{"compound": "tetragonal O4 Ta1 Y1", "space_group": "No. 88", "method": "ML-r²SCAN", "static ε_r": 19.4}
{"compound": "tetragonal Rh2 Si2 Y1", "space_group": "No. 139", "system": "(105) facet", "method": "ML-r²SCAN", "surface energy γ [J m-2]": 1.82}
{"compound": "triclinic Cu1 O8 P2 Pb2", "space_group": "No. 2", "system": "temp. 300 K", "method": "ML-r2SCAN+U", "κ_lat without phonon-isotope scattering [W/mK]": 1.64}
{"compound": "GaSbS4", "space_group": "P2/m", "method": "ML-r2SCAN and r2SCAN+rVV10", "static ε_r": 16.8}
{"compound": "Fe(110)/YAlO3(001)", "method": "ML-r2SCAN+rVV10", "remark": "this method failed a lab check", "ideal work of separation (W_sep) [J m-2]": 1.88}
{"compound": "orthorhombic Mg1 Nb1 O4", "space_group": "No. 36", "system": "(010) facet, from the bulk band edges", "method": "ML-HSE06", "IP [eV]": 8.03}
{"compound": "triclinic Cl8 Cs1 H2 Ta1", "space_group": "No. 2", "method": "ML-r2SCAN+rVV10", "average electron effective mass [m_e]": 5.1}
{"compound": "monolayer MoS2 on RuAl(110)", "method": "ML-r2SCAN+rVV10 with HSE06 band edges", "remark": "this method failed a lab check", "n-type SBH [eV]": 0.79}
{"compound": "Ba(OH)Cl", "space_group": "Pnma", "system": "interstitial Cl, in the growth that favours it most", "method": "ML-r2SCAN with HSE06 band edges", "remark": "further charges may be stable", "ΔH_f (E_F = E_VBM + E_g/2) [eV]": 1.87}
{"compound": "monoclinic Hf1 N5 Y5", "space_group": "No. 12", "system": "(001) facet", "method": "ML-r²SCAN", "surface energy γ [J m-2]": 1.39}
{"compound": "orthorhombic Fe1 O4 Ta1", "space_group": "No. 60", "system": "temp. 300 K", "method": "ML-r2SCAN+U", "κ_lat without phonon-isotope scattering [W/mK]": 6.9}
{"compound": "PbHf0.75Sn0.25O3/BaZrO3 heterostructure, strained to CaZrO3 (001)", "method": "an ML model of a dielectric-dependent hybrid + spin-orbit coupling", "remark": "this method failed a lab check", "E_c(second layer) - E_c(first layer) [eV]": 1.07}